# Learned estimates of DFT results for materials that may not exist (not calculations)

[ML-r²SCAN] barium tantalum oxide (BaTa₈O₁₄) (Pbam), neutral O vacancy (V_O), in the oxygen-rich limit: ΔEf = 5.6 eV
[ML-r²SCAN] intermetallic Ba₄Pd₃Cu (Im3̄m), neutral Pd vacancy (V_Pd), in the palladium-rich limit: ΔEf = 0.8 eV
[ML-r²SCAN] La6Al2GaCo14Au2 (P-4m2), neutral Ga vacancy, Ga-rich: ΔEf = 2.3 eV
[ML-r²SCAN] zirconium titanium silicide (ZrTiSi) (P4/nmm), neutral Zr vacancy (V_Zr), in the zirconium-rich limit: ΔEf = 4.3 eV
[ML-r²SCAN] Co₂Mn₂Sc₂Zr₂Si₇ (I4mm), neutral Si vacancy (V_Si), in the silicon-rich limit: ΔEf = 1.8 eV
[ML-r²SCAN] americium aluminum lead oxide (AmAlPbO₅) (F222), neutral O vacancy (V_O), in the oxygen-rich limit: ΔEf = 2.1 eV
[ML-r²SCAN] intermetallic MgPdV (P6̄2m), neutral Pd vacancy (Vac_Pd), in the palladium-rich limit: ΔEf = 2.1 eV
[ML-r²SCAN] Mo15Te19 (P63/m), neutral Mo vacancy, Mo-rich: ΔEf = 1.9 eV
[ML-HSE] magnesium gallium niobium oxide (Mg₂GaNbO₆) (P2₁/c), neutral O vacancy (V_O), in the oxygen-rich limit: ΔEf = 5.7 eV
[ML-r²SCAN] cesium thallium indium fluoride (Cs₂TlInF₆) (Fm3̄m), neutral In vacancy (V_In), in the indium-rich limit: ΔEf = 8.5 eV
[ML-r²SCAN] tantalum gallium germanide (TaGa₂Ge₂) (C2), neutral Ge vacancy (V_Ge), in the germanium-rich limit: ΔEf = 1.2 eV
[ML-r²SCAN] Cu₂₃BiAgAs₇S₃₂ (Cmm2), neutral Cu vacancy (V_Cu), in the copper-rich limit: ΔEf = 0.4 eV
[ML-r²SCAN] TaNiRu (P4/nmm), neutral Ni vacancy, Ni-rich: ΔEf = 1.9 eV
[ML-r²SCAN] ZnAl2O(BO3)2 (R-3c), neutral Zn vacancy, Zn-rich: ΔEf = 7.7 eV
[ML-r²SCAN] copper beryllium telluride (Cu₂Be₁₃Te₁₄) (R3m), neutral Te vacancy (V_Te), in the tellurium-rich limit: ΔEf = 2.8 eV
[ML-r2SCAN+rVV10] Rb9Hg5TlTe5 (I-4), neutral Te vacancy, Te-rich: ΔEf = 3.2 eV
[ML-r2SCAN+rVV10] niobium vanadium sulfide (NbV₃S₈) (Cm), neutral vanadium vacancy (Vac_V), in the vanadium-rich limit: ΔEf = 4.9 eV
[ML-r2SCAN+U] BaWP₂O₈ (P1̄), neutral W vacancy (V_W), in the tungsten-rich limit: ΔEf = 6.2 eV
[ML-r²SCAN] Li13ScZr5N12 (P31m), neutral N vacancy, N-rich: ΔEf = 4.3 eV
[ML-r²SCAN] lanthanum scandium indium oxide (La₂Sc₃In₃O₁₂) (P2₁/m), neutral In vacancy (V_In), in the indium-rich limit: ΔEf = 7.5 eV
[ML-r2SCAN+rVV10] strontium calcium nitride (Sr₅CaN₅) (R3), neutral N vacancy (V_N), in the nitrogen-rich limit: ΔEf = -0.1 eV
[ML-r²SCAN] Y4Sc3Mg (P-6m2), neutral Mg vacancy, Mg-rich: ΔEf = 1.6 eV
[ML-r2SCAN+rVV10] lanthanum scandium sulfide (La₃Sc₂S₇) (C2/m), neutral Sc vacancy (V_Sc), in the scandium-rich limit: ΔEf = 3.3 eV
[ML-r2SCAN+rVV10] hafnium tin selenide (HfSnSe₃) (P2₁/m), neutral Sn vacancy (V_Sn), in the tin-rich limit: ΔEf = 1.0 eV
[ML-r²SCAN] nickel copper silicide (Ni₂CuSi₂) (P2₁/m), neutral Si vacancy (V_Si), in the silicon-rich limit: ΔEf = 1.5 eV
[ML-HSE] Ag₄SiS₄ (P4₂/n), neutral S vacancy (V_S), in the sulfur-rich limit: ΔEf = 2.0 eV
[ML-r²SCAN] intermetallic Fe₃Ir (Pm3̄m), neutral Ir vacancy (V_Ir), in the iridium-rich limit: ΔEf = 2.6 eV
[ML-r²SCAN] intermetallic Gd₅Pb₃ (P6₃/mcm), neutral Gd vacancy (V_Gd), in the gadolinium-rich limit: ΔEf = 1.8 eV
[ML-r²SCAN] perovskite GaSmO₃, neutral O vacancy (V_O), in the oxygen-rich limit: ΔEf = 5.8 eV
[ML-r²SCAN] Na₂GeC (P6₃/mmc), neutral Ge vacancy (V_Ge), in the germanium-rich limit: ΔEf = 1.9 eV
[ML-r²SCAN] barium nickel carbide (Ba₃Ni₂C₆) (P4̄3m), neutral C vacancy (V_C), in the carbon-rich limit: ΔEf = 1.1 eV
[ML-r2SCAN+rVV10] Ba2ZnSe3 (Pnma), neutral Se vacancy, Se-rich: ΔEf = 3.6 eV